Machine-learning estimates, not calculations

At the surrogate r²SCAN+rVV10 level, Pm-3m SrHg(110) on Pm-3m NdHg(110) shows a work of separation of 1.67 J/m². At the surrogate r²SCAN+rVV10 level, tetragonal AgInS$_{2}$(110) grown on tetragonal ZnSnP$_{2}$(110) shows a work of separation of 1.5 J/m². According to surrogate r²SCAN+rVV10, zinc-blende BeTe(110) grown on tetragonal Tb$_{2}$O$_{2}$Te(103) has a work of separation of 0.7 J/m². At the surrogate r²SCAN+rVV10 level, cubic AlP(110) grown on half-Heusler LiZnP(110) shows a work of separation of 1.84 J/m². At the surrogate r²SCAN+rVV10 level, tetragonal TiAlN$_{2}$(001) [rock salt (100)] grown on chalcopyrite CuInTe$_{2}$(001) (remark: this method failed a lab check: work of separation) shows a work of separation of 1.26 J/m². At the surrogate r²SCAN+rVV10 level, TaN(11-20) (P-62m) grown on tetragonal CoPt(001) shows a work of separation of 3.46 J/m². According to surrogate r²SCAN+rVV10, cubic ZnAl$_{2}$O$_{4}$(110) grown on hexagonal InGaO$_{3}$(0001) has a work of separation of 2.2 J/m². At the surrogate r²SCAN+rVV10 level, orthorhombic Ca$_{2}$Si(100) grown on α-Cr$_{2}$O$_{3}$(0001) shows a work of separation of 2.94 J/m². According to surrogate r²SCAN+rVV10, P6222 TaGe2(10-10) on F-43m CdS(110) (remark: this method failed a lab check: work of separation) has a work of separation of 1.34 J/m². At the surrogate r²SCAN+rVV10 level, cubic PbTiO$_{3}$(100) grown on mullite-type Bi$_{2}$Al$_{4}$O$_{9}$(010) shows a work of separation of 0.87 J/m². At the surrogate r²SCAN+rVV10 level, Pm-3m TbHg(110) on Pm-3m NdCd(110) shows a work of separation of 2.3 J/m². According to surrogate r²SCAN+rVV10, P63mc CdSe(10-10) on P-3m1 CaMg2N2(10-11) has a work of separation of 0.64 J/m². According to surrogate r²SCAN+rVV10, tetragonal TaO$_{2}$(110) grown on chalcopyrite CuInTe$_{2}$(110) (remark: this method failed a lab check: work of separation) has a work of separation of 0.77 J/m². At the surrogate r²SCAN+rVV10 level, rutile IrO$_{2}$(101) grown on tetragonal SrGa$_{4}$(103) shows a work of separation of 2.76 J/m². According to surrogate r²SCAN+rVV10, bcc V(100) grown on tetragonal AgAlSe$_{2}$(101) (remark: this method failed a lab check: work of separation) has a work of separation of 2.38 J/m². According to surrogate r²SCAN+rVV10, Pm-3n V3Sb(100) on P41212 SiO2(100) (remark: this method failed a lab check: work of separation) has a work of separation of 2.71 J/m². According to surrogate r²SCAN+rVV10, monoclinic TaSb$_{2}$(20-1) grown on trigonal SnS$_{2}$(0001) (remark: this method failed a lab check: work of separation) has a work of separation of 0.3 J/m². At the surrogate r²SCAN+rVV10 level, cubic Mo$_{3}$Ga(110) grown on hexagonal Mg(0001) shows a work of separation of 2.71 J/m². According to surrogate r²SCAN+rVV10, Cmcm LaRh(001) on Pna21 BiInO3(010) (remark: this method failed a lab check: work of separation) has a work of separation of 2.18 J/m². According to surrogate r²SCAN+rVV10, trigonal MgO$_{2}$H$_{2}$(0001) grown on orthorhombic PtF$_{4}$(100) has a work of separation of 1.04 J/m². At the surrogate r²SCAN+rVV10 level, C15 ScNi$_{2}$(111) grown on hexagonal Co(10-11) shows a work of separation of 4.06 J/m². According to surrogate r²SCAN+rVV10, cubic LaSn$_{3}$(110) grown on cubic SiC$_{2}$N$_{4}$(100) (remark: this method failed a lab check: work of separation) has a work of separation of 1.03 J/m². According to surrogate r²SCAN+rVV10, Re(0001)/rutile-structured RuO$_{2}$(110) (remark: this method has passed no lab check, and failed one on pairs that react) has a work of separation of 3.23 J/m². At the surrogate r²SCAN+rVV10 level, Y(0001) on ScN(001) (rock salt structure) (remark: this method failed its lab check) shows a work of separation of 1.72 J/m².